{"formula": "Cr2InLiO8", "sg": "C2/c", "case": "at 300 kelvin", "xc": "ML-r²SCAN", "monoisotopic lattice thermal conductivity [W/(m·K)]": 1.7}
{"formula": "MnCoMg6O8", "sg": "P4/mmm", "case": "at 300 kelvin", "xc": "ML-r2SCAN+U", "monoisotopic lattice thermal conductivity [W/(m·K)]": 27}
{"formula": "CsB3H8", "sg": "Cmcm", "xc": "ML-r²SCAN", "direction-averaged phonon thermal conductivity of the isotopically pure crystal at 300 K from the Boltzmann transport equation with r2SCAN [W/(m·K)]": 1.2}
{"formula": "Sn3SiO5", "sg": "Imma", "case": "temperature: 300", "xc": "ML-r²SCAN", "direction-averaged phonon thermal conductivity of the isotopically pure crystal at 300 K from the Boltzmann transport equation with r2SCAN [W/(m·K)]": 1.3}
{"formula": "ZnMgO2", "sg": "Pbca", "case": "temperature: 300", "xc": "ML-r²SCAN", "direction-averaged phonon thermal conductivity of the isotopically pure crystal at 300 K from the Boltzmann transport equation with r2SCAN [W/(m·K)]": 15}
{"formula": "CdMn2Na2Si2Se8", "sg": "I-4", "case": "temperature: 300", "xc": "ML-r2SCAN+rVV10", "direction-averaged phonon thermal conductivity of the isotopically pure crystal at 300 K from the Boltzmann transport equation with r2SCAN [W/(m·K)]": 0.7}
{"formula": "CuAgGeS3", "sg": "Cc", "case": "at 300 kelvin", "xc": "ML-r2SCAN+rVV10", "monoisotopic lattice thermal conductivity [W/(m·K)]": 1.2}
{"formula": "Bi2Se2S", "sg": "Pnma", "case": "temperature: 300", "xc": "ML-r2SCAN+rVV10", "direction-averaged phonon thermal conductivity of the isotopically pure crystal at 300 K from the Boltzmann transport equation with r2SCAN [W/(m·K)]": 1.0}
{"formula": "V2CaBaCs2Se8", "sg": "Pmc2_1", "case": "at 300 kelvin", "xc": "ML-r2SCAN+rVV10", "monoisotopic lattice thermal conductivity [W/(m·K)]": 0.4}
{"formula": "SrAs2O6", "sg": "P63/mcm", "case": "temperature: 300", "xc": "ML-r²SCAN", "direction-averaged phonon thermal conductivity of the isotopically pure crystal at 300 K from the Boltzmann transport equation with r2SCAN [W/(m·K)]": 16}
{"formula": "MnNd2BaSe5", "sg": "I4/mcm", "case": "at 300 kelvin", "xc": "ML-r2SCAN+rVV10", "monoisotopic lattice thermal conductivity [W/(m·K)]": 0.9}
{"formula": "Zn2NBr", "sg": "Pnma", "case": "at 300 kelvin", "xc": "ML-r²SCAN", "monoisotopic lattice thermal conductivity [W/(m·K)]": 1.6}
{"formula": "VNbHfO6", "sg": "P4_2nm", "case": "at 300 kelvin", "xc": "ML-r2SCAN+U", "monoisotopic lattice thermal conductivity [W/(m·K)]": 6}
{"formula": "K3Ni2Cl7", "sg": "I4/mmm", "case": "at 300 K", "xc": "ML-r2SCAN+U", "monoisotopic lattice thermal conductivity [W/(m·K)]": 1.1}
{"formula": "La2CrO6", "sg": "C2/c", "case": "at 300 K", "xc": "ML-r²SCAN", "monoisotopic lattice thermal conductivity [W/(m·K)]": 2.0}
{"formula": "MgAl4In2GeO12", "sg": "R-3", "case": "at 300 K", "xc": "ML-r2SCAN+U", "monoisotopic lattice thermal conductivity [W/(m·K)]": 12}
{"formula": "Ti2Na2O5", "sg": "R3c", "case": "temperature: 300", "xc": "ML-r²SCAN", "direction-averaged phonon thermal conductivity of the isotopically pure crystal at 300 K from the Boltzmann transport equation with r2SCAN [W/(m·K)]": 2.5}
{"formula": "SnPdF6", "sg": "C2/m", "case": "at 300 kelvin", "xc": "ML-r2SCAN+rVV10", "monoisotopic lattice thermal conductivity [W/(m·K)]": 4}
{"formula": "PbCsF5", "sg": "Imma", "case": "at 300 kelvin", "xc": "ML-r²SCAN", "monoisotopic lattice thermal conductivity [W/(m·K)]": 0.6}
{"formula": "ZnNiS2", "sg": "Pca2_1", "case": "temperature: 300", "xc": "ML-r²SCAN", "direction-averaged phonon thermal conductivity of the isotopically pure crystal at 300 K from the Boltzmann transport equation with r2SCAN [W/(m·K)]": 13}
{"formula": "CaWO4", "sg": "P21/c", "case": "at 300 K", "xc": "ML-r²SCAN", "monoisotopic lattice thermal conductivity [W/(m·K)]": 2.4}
{"formula": "Cd2GeS4", "sg": "I-4", "xc": "ML-r2SCAN+rVV10", "direction-averaged phonon thermal conductivity of the isotopically pure crystal at 300 K from the Boltzmann transport equation with r2SCAN [W/(m·K)]": 5}
{"formula": "Sr2SiS4", "sg": "P4/nnc", "case": "at 300 kelvin", "xc": "ML-r2SCAN+rVV10", "monoisotopic lattice thermal conductivity [W/(m·K)]": 1.4}
{"formula": "CdSe", "sg": "P6_3mc", "case": "at 300 kelvin", "xc": "ML-r2SCAN+rVV10", "monoisotopic lattice thermal conductivity [W/(m·K)]": 5}